Estimates from a network trained on simulations for materials that may not exist (not calculations):

ML-HSE06 hybrid DFT run on Y8Te4SeS3 (R-3m) finished: predicted Eg = 0.0 eV
ML-HSE06 hybrid DFT run on TaGaMn2O6 (R3) finished: predicted Eg = 4.1 eV
ML-evGW0 run on HoNa5Si4O12 (Fm-3m) (remark: 4f levels left out) finished: predicted Eg = 7.7 eV
ML-HSE06 hybrid DFT run on Ti2N2S (P63/mmc) finished: predicted Eg = 0.5 eV
ML-HSE06 hybrid DFT run on HoPTe (I4/mmm) (remark: 4f levels left out) finished: predicted Eg = 0.0 eV
ML-HSE06 hybrid DFT run on Ga3BeP6 (Cmmm) finished: predicted Eg = 0.0 eV
ML-HSE06 hybrid DFT run on MgZrTa4Sb7Ir5Pd2 (P3m1) finished: predicted Eg = 1.0 eV
ML-HSE06 hybrid DFT run on O16H12N2 (P2_1/c) finished: predicted Eg = 4.6 eV
ML-DD-RSH-CAM with spin-orbit coupling run on CdAg2SiSeS3 (Cm) finished: predicted Eg = 2.4 eV
ML-HSE06 hybrid DFT run on praseodymium cuprate (Pr2CuO4) (I4/mmm) (remark: 4f levels left out) finished: predicted Eg = 2.4 eV
ML-HSE06 hybrid DFT run on IrAcFe2O6 (C2/m) finished: predicted Eg = 1.9 eV
ML-HSE06 hybrid DFT run on C5H16NO5P (P-1) finished: predicted Eg = 7.5 eV